Approximate values from a learned model for real and hypothetical materials (not calculations)

Bi3Zn on amorphous HfO2 by ML-r²SCAN (remark: a learned potential made the glass; this method failed a lab check) -> effective workfunction Φ_eff 4.24 eV
Mn₂Ga₅ deposited on ZnS(001) by ML-r2SCAN with HSE06 band edges (remark: this method failed a lab check) -> Ec − EF at the interface 1.27 eV
Ta (Im-3m), dilute Hf solute by ML-r²SCAN -> solution energy referenced to the solute's elemental chemical potential 0.50 eV
Ta₂O₅-SrO-SiO₂ glass (22.8 mol% SrO and 14.6 mol% SiO₂, balance Ta₂O₅) by an ML model of a learned potential -> mass density 6.09 g/cm3